# A fitted model's guesses for possibly hypothetical materials

Cu₂InGaSe₄ (space group Pmn2₁, no. 31), temperature: 300 / ML-r2SCAN / r2SCAN-BTE orientationally averaged lattice thermal conductivity at 300 K in the isotopically pure limit: 5.5 W/mK
InAlTeS₂ (space group Cmc2₁, no. 36), 300 K / ML-r2SCAN+rVV10 / lattice contribution to thermal conductivity in the isotopically pure limit: 3.7 W/mK
Pt₂HfO₆ (space group Pnnm, no. 58) / ML-r2SCAN / r2SCAN-BTE orientationally averaged lattice thermal conductivity at 300 K in the isotopically pure limit: 28.5 W/mK
Li₂CuPtO₄ (space group P1, no. 1), 300 K / ML-r2SCAN / lattice contribution to thermal conductivity in the isotopically pure limit: 8.0 W/mK
Ag₂ScAlS₄ (space group Pmn2₁, no. 31), 300 K / ML-r2SCAN / lattice contribution to thermal conductivity in the isotopically pure limit: 0.72 W/mK
NaAlS₂ (space group P6₃/mmc, no. 194) / ML-r2SCAN / r2SCAN-BTE orientationally averaged lattice thermal conductivity at 300 K in the isotopically pure limit: 5.8 W/mK
Hf₂TiO₆ (space group P321, no. 150), 300 K / ML-r2SCAN / lattice contribution to thermal conductivity in the isotopically pure limit: 4.3 W/mK
SmCu₃Mo₂O₁₀ (space group C2/c, no. 15), temperature: 300 / ML-r2SCAN / r2SCAN-BTE orientationally averaged lattice thermal conductivity at 300 K in the isotopically pure limit: 1.37 W/mK
KTiV₄BiO₁₄ (space group P1, no. 1), 300 K / ML-r2SCAN / lattice contribution to thermal conductivity in the isotopically pure limit: 1.06 W/mK
RbAg₂SbS₄ (space group P3₂21, no. 154) / ML-r2SCAN / r2SCAN-BTE orientationally averaged lattice thermal conductivity at 300 K in the isotopically pure limit: 0.44 W/mK
CaFeP4O12 (space group C2/c), at 300 K / ML-r2SCAN+U / lattice contribution to thermal conductivity in the isotopically pure limit: 1.23 W/mK
ZnWN2 (space group R32), temperature: 300 / ML-r2SCAN / r2SCAN-BTE orientationally averaged lattice thermal conductivity at 300 K in the isotopically pure limit: 19.2 W/mK
RuSi₂O₆ (space group C2/c, no. 15) / ML-r2SCAN / r2SCAN-BTE orientationally averaged lattice thermal conductivity at 300 K in the isotopically pure limit: 14.1 W/mK
Na₆Mn₃Te₃As₄Se₁₂ (space group Pnma, no. 62), 300 K / ML-r2SCAN+rVV10 / lattice contribution to thermal conductivity in the isotopically pure limit: 0.55 W/mK
K4PbGe3 (space group P-43n), temperature: 300 / ML-r2SCAN / r2SCAN-BTE orientationally averaged lattice thermal conductivity at 300 K in the isotopically pure limit: 0.38 W/mK
YBeAsS (space group P3m1, no. 156), temperature: 300 / ML-r2SCAN / r2SCAN-BTE orientationally averaged lattice thermal conductivity at 300 K in the isotopically pure limit: 10.3 W/mK
Ba₄TiN₄ (space group P1̄, no. 2) / ML-r2SCAN+rVV10 / r2SCAN-BTE orientationally averaged lattice thermal conductivity at 300 K in the isotopically pure limit: 1.08 W/mK
Cd2Ru3O8 (space group C2/m), at 300 K / ML-r2SCAN+U / lattice contribution to thermal conductivity in the isotopically pure limit: 7.7 W/mK
Sr₄InP₇S (space group Fd3̄m, no. 227), 300 K / ML-r2SCAN+rVV10 / lattice contribution to thermal conductivity in the isotopically pure limit: 2.11 W/mK
MgCr2Te4 (space group Fd-3m), at 300 K / ML-r2SCAN / lattice contribution to thermal conductivity in the isotopically pure limit: 8.4 W/mK
Np3Cu5TeSe7 (space group P3m1), temperature: 300 / ML-r2SCAN+rVV10 / r2SCAN-BTE orientationally averaged lattice thermal conductivity at 300 K in the isotopically pure limit: 1.60 W/mK
PtSe₂ (platinum diselenide) (space group C2/c, no. 15), 300 K / ML-r2SCAN / lattice contribution to thermal conductivity in the isotopically pure limit: 19.7 W/mK
MgCuScSe₃ (space group Cc, no. 9) / ML-r2SCAN+rVV10 / r2SCAN-BTE orientationally averaged lattice thermal conductivity at 300 K in the isotopically pure limit: 2.67 W/mK
NdGa3(BO3)4 (space group R32), at 300 K / ML-r2SCAN / lattice contribution to thermal conductivity in the isotopically pure limit: 5.0 W/mK
Ba₃SbBO₃ (space group P6₃/mmc, no. 194), 300 K / ML-r2SCAN / lattice contribution to thermal conductivity in the isotopically pure limit: 1.94 W/mK
CuZnSnO4 (space group Imma), at 300 K / ML-r2SCAN / lattice contribution to thermal conductivity in the isotopically pure limit: 18.9 W/mK
MgZnSi₂As₄ (space group P4/nmm, no. 129) / ML-r2SCAN / r2SCAN-BTE orientationally averaged lattice thermal conductivity at 300 K in the isotopically pure limit: 12.5 W/mK
Si₂Sb₇As₃S₁₃ (space group Fmmm, no. 69) / ML-r2SCAN+rVV10 / r2SCAN-BTE orientationally averaged lattice thermal conductivity at 300 K in the isotopically pure limit: 0.90 W/mK
VTe (vanadium monotelluride) (space group P6₃/mmc, no. 194), 300 K / ML-r2SCAN / lattice contribution to thermal conductivity in the isotopically pure limit: 15.4 W/mK
Sn₂TeSe (space group P2₁/m, no. 11), 300 K / ML-r2SCAN / lattice contribution to thermal conductivity in the isotopically pure limit: 1.06 W/mK
Sb₂O₅ (antimony pentoxide) (space group P2₁/m, no. 11) / ML-r2SCAN+rVV10 / r2SCAN-BTE orientationally averaged lattice thermal conductivity at 300 K in the isotopically pure limit: 14.2 W/mK
KSrCePdSe₃ (space group Pna2₁, no. 33) / ML-r2SCAN / r2SCAN-BTE orientationally averaged lattice thermal conductivity at 300 K in the isotopically pure limit: 0.94 W/mK